## Tm3TiAl5Pd8 (P-4m2)
ML-r²SCAN results
states at Fermi level: 0.546 per eV per atom

## LaNiAl9 (P6_3/mmc)
ML-r²SCAN results
hydrostatic bulk modulus: 86 GPa